Pd6Zn2Al (space group Immm) by ML-r²SCAN => absorption cross section per unit volume of a small sphere in water from 400 to 700 nm 20.2 μm²/μm³